ML estimates for possibly hypothetical materials.

At the ML-GW (G0W0@r2SCAN) level, CuMg2InSe4 in I-42m shows a predicted band gap of 1.56 eV.

According to ML-r2SCAN, B$_{2}$S$_{3}$O$_{12}$ in P-62m (remark: without LO-TO splitting) has a top zone-centre optical mode of 1498 cm-1.

According to ML-r2SCAN with HSE06 band edges, S vacancy in CaAg2GeS4 in P-42m (remark: further charges may be stable) has a trap level E$_{t}$ − E$_{v}$ (0/-) of 1.58 eV.

At the ML-r2SCAN level, a Ta$_{2}$C/Si (110) Schottky junction shows an interfacial energy of 1.10 J m⁻².

According to ML-r2SCAN+rVV10 with HSE06 band edges, Na (110)/La$_{2}$SiO$_{5}$ (−101) has a φ$_{Bn}$ of 1.47 eV.

At the ML-HSE06 level, SP$_{3}$ in P4/mbm shows a predicted band gap of 0.31 eV.

At the ML-r2SCAN and r2SCAN+rVV10 level, AlAgSiTe$_{4}$ in I-4 shows a static ε$_{r}$ of 10.4.

According to ML-HSE06, Li2Ge2O5 in Ccc2 (remark: without LO-TO splitting) has a top zone-centre optical mode of 929 cm-1.

According to ML-r2SCAN+U, Co$_{3}$LiNa$_{2}$P$_{6}$O$_{21}$ in P2$_{1}$/c has a CBM effective mass of 26.5 m0.

At the ML-r2SCAN level, a Ti$_{3}$Pt/Ga$_{2}$AsP (001) Schottky junction shows an interfacial energy of 0.00 J m⁻².

According to ML-r2SCAN, glassy MgTaFePd (atomic ratio Mg:Ta:Fe:Pd = 50:18:18:14) (remark: a learned potential made the glass) has a volumetric mass density of 6.38 g/cc.

According to ML-HSE06, Co$_{2}$AgLiO$_{4}$ in P6$_{3}$/mmc has an electronic part of the relative permittivity (ε$_{el}$) of 6.07.

At the ML-r2SCAN+U level, Ni$_{3}$Cu$_{2}$Tl$_{2}$F$_{21}$ in C2 shows a bulk elastic modulus of 49.9 GPa.

According to ML-r2SCAN, the neutral point defect V$_{\mathrm{Li}}$ in Li$_{3}$Ge$_{4}$ in C2/m (under lithium-rich conditions) has an E$_{form}$ of 1.07 eV.

At the ML-r2SCAN+rVV10 with HSE06 band edges level, Bi (0001)/NaCl (001) shows a φ$_{Bn}$ of 3.16 eV.

According to an ML model of a dielectric-dependent hybrid + SOC, the interface of Ba$_{0.5}$Sr$_{0.5}$TiO$_{3}$ with NaTaO$_{3}$ (substrate: PbSn$_{0.5}$Ti$_{0.5}$O$_{3}$(001)) (remark: this method failed a lab check) has a valence-band offset (first layer minus the second layer) of 0.44 eV.

According to ML-r2SCAN, La–Nb–O glass (18.2 at.% La, 15.5 at.% Nb and 66.2 at.% O) (remark: a learned potential made the glass) has a static dielectric constant of 22.7.

According to ML-r2SCAN, Ni$_{9}$Zn$_{3}$Ta$_{12}$Sb$_{4}$ in Pm-3 has a Drude plasma energy ħΩ_p of 1.70 eV.

At the ML-r2SCAN level, a film of AuBe$_{3}$ on ZrO$_{2}$ (remark: a learned potential made the glass; this method failed a lab check) shows a metal gate effective work function of 3.78 eV.

At the ML-r2SCAN level, the (221) surface of BaGe$_{2}$O$_{5}$ in Cmce shows a *CO adsorption energy ΔE from r2SCAN of -0.55 eV.

At the ML-RPBE level, the (100) surface of MgAu$_{3}$Mo$_{4}$ in I4/mmm shows an O adsorption energy (RPBE) of -1.00 eV.

At the ML-r2SCAN+rVV10 level, GeTeSe glass (atomic ratio Ge:Te:Se = 14:25:61) (remark: a learned potential made the glass) shows a volumetric mass density of 4.66 g/cc.

According to ML-r2SCAN+rVV10, orthorhombic LaLuO$_{3}$ (100) on cubic antiperovskite Sr$_{3}$BiN (110) (remark: this method failed a lab check) has a separation work of 0.90 J m⁻².

According to ML-r2SCAN+rVV10 with HSE06 band edges, single-layer PdS$_{2}$ supported on Ir (110) (remark: this method failed a lab check) has a φ$_{Bn}$ of 0.84 eV.

At the ML-r2SCAN+rVV10 with HSE06 band edges level, V (110)/ZrSiO$_{4}$ (100) shows a φ$_{Bn}$ of 1.76 eV.

According to ML-r2SCAN, CaSc5Ag6 in Cm has an intrinsic resistivity at 300 K of 35.2 micro-ohm cm.

According to ML-r2SCAN+U, HfCuO$_{3}$ in P-6 (remark: without LO-TO splitting) has a top zone-centre optical mode of 731 cm-1.

According to ML-r2SCAN, Rb$_{2}$SiTe$_{5}$ in I4/mcm (temperature: 300) has a κ$_{L}$ (avg., isotopically pure, 300 K, r2SCAN-BTE) of 0.49 W/m-K.

According to ML-r2SCAN, Tl2MoSe4 in P-43m has a shear modulus G of 5.3 GPa.

At the ML-HSE06 level, the point defect N$_{\mathrm{Se}}$ in AlGaCu$_{2}$Se$_{4}$ in I-42m (remark: further charges may be stable) shows a trap level E$_{t}$ − E$_{v}$ (0/-) of 0.28 eV.

At the ML-r2SCAN+rVV10 level, C:H glass (93 at.% C and 7 at.% H, ρ = 3.036 g/cm³) (remark: a learned potential made the glass) shows a formation energy per atom of 0.57 eV per atom.

At the ML-r2SCAN level, GeVO5 in Pbam shows a shear modulus G of 43.1 GPa.